Predictions of a model fitted to DFT

When Ir2TaAl (P4/mmm) is calculated with ML-r2SCAN, the estimated band gap is 0.00 eV.
We ran ML-r2SCAN+rVV10 with HSE06 band edges on Na on Cd's site in MgCdGe2As4 (I-4) (in the growth that favours it most) (remark: further charges may be stable) and found that its formation energy with the Fermi level at midgap is 1.01 eV.
We ran ML-r2SCAN on a monoclinic Bi$_{3}$SbO$_{7}$(010) slab (P2/c) and found that its ionization potential (IP) is 5.08 eV.
We ran ML-r2SCAN+rVV10 with HSE06 band edges on tetragonal SrGa$_{4}$(101) on tetragonal AgTcO$_{4}$(001) (remark: this method failed a lab check) and found that its Φ$_{Bn}$ is 0.20 eV.